Estimated by a model fitted to DFT

P occupying one Sc site adjacent to the Na_i defect in cubic Sc2O3 (Ia-3) was studied in ML-estimated HSE06, where its binding energy (positive if they attract) (between neutral defects) equals 1.33 eV.
A P_C substitution paired with a Cl interstitial in 4H-SiC (P63mc) was studied in ML-estimated HSE06, where its association energy for P_C(+1) + Cl_i(-1) → P_C–Cl_i(0) equals 0.56 eV.
Within surrogate HSE06, interstitially diffusing C carrying total charge +2 in SnO2 (rutile) is found to have a diffusion barrier of 1.32 eV.
Within ML-estimated HSE06, the Te_N-C_i complex in Si2N2O (Cmc21) (remark: shallow levels aren't counted) is found to have an energy of the +2/+1 transition above the valence band top of 1.19 eV.